Neural-network predictions for known or invented materials (not calculations)

Calculations on PuTeCl [#12] with ML-r2SCAN and r2SCAN+rVV10 yield an ionic permittivity of 6.
With ML-r2SCAN and r2SCAN+rVV10, we obtain for MnSnTe2W2O10 [#14] an ionic permittivity of 13.
Calculations on Gd3YTe2S6O4 [#5] with ML-GGA-PBEsol yield an ionic permittivity of 14.
Calculations on RaSn3O4 [#190] with ML-r²SCAN yield an ionic permittivity of 7.